* MnCs2Br4F2 in I4/mmm, no. 139: ML-r2SCAN+U+rVV10 shifted to the HSE06 gap refractive index at 589 nm (across c) 2.3
* Ba3NbN3Cl2 in P63cm: ML-r2SCAN shifted to the HSE06 gap refractive index at 589 nm (across c) 2.3
* Al7In7O30 in R-3: ML-r2SCAN+U shifted to the HSE06 gap refractive index at 589 nm (across c) 1.8
* CaAlRbBr6 in P-31c, no. 163: ML-r2SCAN+rVV10 shifted to the HSE06 gap refractive index at 589 nm (across c) 1.7
* Be2LiRb3H8 in P-3m1, no. 164: ML-r2SCAN shifted to the HSE06 gap refractive index at 589 nm (across c) 1.7
* PuCeCl6 in P-421m, no. 113: ML-r2SCAN+U shifted to the HSE06 gap refractive index at 589 nm (across c) 1.8
* FeF3 in P42/mnm, no. 136: ML-r2SCAN+U shifted to the HSE06 gap refractive index at 589 nm (across c) 1.6
* Sr2NCl in R-3m, no. 166: ML-r2SCAN+rVV10 shifted to the HSE06 gap refractive index at 589 nm (across c) 2.2
* CoF3 in P42/mnm, no. 136: ML-r2SCAN+U shifted to the HSE06 gap refractive index at 589 nm (across c) 1.7
* MoZrCaO6 in P42nm, no. 102: ML-r2SCAN shifted to the HSE06 gap refractive index at 589 nm (across c) 2.3
* Fe2Ba12P5N5 in P63, no. 173: ML-r2SCAN shifted to the HSE06 gap refractive index at 589 nm (across c) 3.1
* FeLi6Br8 in I4/mmm, no. 139: ML-r2SCAN+U shifted to the HSE06 gap refractive index at 589 nm (across c) 1.9